# Predictions of a model fitted to DFT for known or invented materials

We ran ML-r2SCAN+rVV10 on Ba2VBr6 (P21/c) and found that its estimated E_gap is 2.56 eV. We ran ML-r2SCAN on Mg₅Pd₄Rh (C2/m) and found that its estimated E_gap is 0.00 eV. When Fe₁₆Pd₇PtS₃₂ (P6̄2m) is calculated with ML-r2SCAN+rVV10, the estimated E_gap is 0.00 eV. We ran ML-r2SCAN on Cu₂MnO₁₄Rb₃Sn₄ (P1̄) and found that its estimated E_gap is 0.56 eV.